Estimated by a model fitted to DFT

With ML-estimated r2SCAN+rVV10, we obtain for a barium tungstate (101)/lutetium orthovanadate (110) stack an ideal work of separation of 0.58 J/m2.
With ML-estimated r2SCAN+rVV10, we obtain for a Cu2SnTe3(101)/thallium bismuth sulfide (0001) stack (remark: this method failed a lab check: work of separation) an ideal work of separation of 0.33 J/m2.
With ML-estimated r2SCAN+rVV10, we obtain for a potassium peroxide (110)/strontium oxide (100) stack an ideal work of separation of 0.43 J/m2.
Calculations on Pm-3n Mo3Ga(110) on P3221 SiO2(10-11) with ML-estimated r2SCAN+rVV10 (remark: this method failed a lab check: work of separation) yield an ideal work of separation of 3.14 J/m2.
With ML-estimated r2SCAN+rVV10, we obtain for P63/mmc MgMoN2(10-12) on F-43m AlAs(100) an ideal work of separation of 1.83 J/m2.
Calculations on a β-Co(100)/MgCu2(100) stack with ML-estimated r2SCAN+rVV10 yield an ideal work of separation of 3.49 J/m2.
Calculations on a magnesium diboride (10-10)/NdCd(100) stack with ML-estimated r2SCAN+rVV10 yield an ideal work of separation of 3.63 J/m2.
Calculations on a cobalt disilicide (110)/NiMnSb(110) stack with ML-estimated r2SCAN+rVV10 yield an ideal work of separation of 2.74 J/m2.
With ML-estimated r2SCAN+rVV10, we obtain for a hafnium carbide (100)/dicesium trisulfide (110) stack (remark: this method failed a lab check: work of separation) an ideal work of separation of 0.43 J/m2.
Calculations on a BaNbO3(111)/zinc gallate (111) stack with ML-estimated r2SCAN+rVV10 (remark: this method failed a lab check: work of separation) yield an ideal work of separation of 3.17 J/m2.
Calculations on a palladium diantimonide (111)/iron monostannide (10-10) stack with ML-estimated r2SCAN+rVV10 yield an ideal work of separation of 1.8 J/m2.
Calculations on a BaMoO3(100)/NbPd3(001) stack with ML-estimated r2SCAN+rVV10 yield an ideal work of separation of 3.42 J/m2.
With ML-estimated r2SCAN+rVV10, we obtain for Pn-3m Cu2O(111) on P-3m1 Nd2O2S(0001) an ideal work of separation of 1.31 J/m2.
Calculations on copper(001) bonded to ruthenium diboride (210) with ML-estimated r2SCAN+rVV10 (remark: this method has passed no lab check, and failed one on pairs that react) yield an ideal work of separation of 3.24 J/m2.
Calculations on a FeCo(110)/potassium arsenide (10-10) stack with ML-estimated r2SCAN+rVV10 (remark: this method failed a lab check: work of separation) yield an ideal work of separation of 0.6 J/m2.
With ML-estimated r2SCAN+rVV10, we obtain for P4/mmm FePt(100) on P21/c As2S3(010) (remark: this method failed a lab check: work of separation) an ideal work of separation of 2.3 J/m2.
With ML-estimated r2SCAN+rVV10, we obtain for Cmcm TiSi2(001) on Fm-3m LaS(100) an ideal work of separation of 1.36 J/m2.
With ML-estimated r2SCAN+rVV10, we obtain for an indium(001)/nickel(111) stack an ideal work of separation of 2.52 J/m2.
Calculations on Pb(001) on WO3(001) (monoclinic tungsten trioxide structure) with ML-estimated r2SCAN+rVV10 (remark: this method failed a lab check: a work of adhesion's change between two substrates) yield an ideal work of separation of 0.58 J/m2.
With ML-estimated r2SCAN+rVV10, we obtain for Pt3Sn(111) bonded to Ru-terminated ruthenium monosilicide (111) (remark: this method has passed no lab check, and failed one on pairs that react) an ideal work of separation of 3.1 J/m2.
With ML-estimated r2SCAN+rVV10, we obtain for P63/mmc Ru(10-10) on P63/mmc Hf(10-10) an ideal work of separation of 5.64 J/m2.
Calculations on an yttrium monosilicide (001)/beryllium telluride (110) stack with ML-estimated r2SCAN+rVV10 (remark: this method failed a lab check: work of separation) yield an ideal work of separation of 0.78 J/m2.
With ML-estimated r2SCAN+rVV10, we obtain for a palladium thiophosphate (0001)/chromium triiodide (0001) stack an ideal work of separation of 0.19 J/m2.
With ML-estimated r2SCAN+rVV10, we obtain for a scandium monosulfide (100)/osmium diphosphide (101) stack (remark: this method failed a lab check: work of separation) an ideal work of separation of 2.16 J/m2.
With ML-estimated r2SCAN+rVV10, we obtain for R-3m PdCoO2(01-12) on Fd-3m ZnCr2O4(100) (remark: this method failed a lab check: work of separation) an ideal work of separation of 1.74 J/m2.
With ML-estimated r2SCAN+rVV10, we obtain for a lead selenide (111)/silicon carbide (110) (F-43m) stack an ideal work of separation of 1.12 J/m2.
With ML-estimated r2SCAN+rVV10, we obtain for a LaPb3(100)/cubic lead titanate (100) stack (remark: this method failed a lab check: work of separation) an ideal work of separation of 1.4 J/m2.
Calculations on a zirconium monotelluride (10-11)/niobium diselenide (0001) stack with ML-estimated r2SCAN+rVV10 yield an ideal work of separation of 1.74 J/m2.
Calculations on a ScRh3(100)/thorium monotelluride (111) stack with ML-estimated r2SCAN+rVV10 yield an ideal work of separation of 4.28 J/m2.
With ML-estimated r2SCAN+rVV10, we obtain for a platinum silicide (011)/calcium hydride (001) stack (remark: this method failed a lab check: work of separation) an ideal work of separation of 1.66 J/m2.
With ML-estimated r2SCAN+rVV10, we obtain for a V3B2(110)/gold(110) stack an ideal work of separation of 4.41 J/m2.
With ML-estimated r2SCAN+rVV10, we obtain for P-6m2 TaN(10-10) on F-43m CuI(111)A (remark: this method failed a lab check: work of separation) an ideal work of separation of 0.5 J/m2.